Rough figures, taken from calculations and perturbed at random.

Turning to BaBiO₃(111) covered by PtGe₂(110) (remark: this method failed a lab check: a barrier's change between two metals on one substrate), the approximate r2SCAN+rVV10 with HSE06 band edges n-type Schottky barrier height amounts to -1.0 eV.
Using approximate HSE06 (VASP, unrelaxed), we find that the segregation energy with respect to a bulk site for P replacing Si in atomic plane 1 of the interface between amorphous Ti₀.₅₀Si₀.₅₀ and Si (site 6, coordinated to 4 Ti and 3 Si, wide sample 4) is -0.68 eV.
Checked the approximate r²SCAN segregation energy at the most favorable site for Pt in Au at 850 K and got -0.13 eV.
Approximate HSE dopant energy at the interface relative to that in bulk Al₀.₂₅Ga₀.₇₅N for Al₀.₂₅Ga₀.₇₅N on GaN(0001) with F incorporated interstitially at the interface (incorporated dose: 2.85x10^14 at/cm2): -0.08 eV.
The predicted ΔΦ_Bn for P for Si in plane 4 (site 3, with 4 Si as neighbours) at a contact of amorphous Co0.50Si0.50 on Si, sample 2, using approximate HSE06 (VASP, unrelaxed, k points: 4), is about -1.17 eV.
